Machine-learning estimates for known or invented materials (not simulated directly).

ML-r²SCAN run on titanium containing dissolved indium at 800 kelvin finished: free energy of segregation to grain boundaries = -0.23 eV
ML-r²SCAN run on Y3In2Ga3Si8Pd8 (I-4m2), neutral missing indium atom (v_In), under indium-rich conditions finished: formation energy = 0.67 eV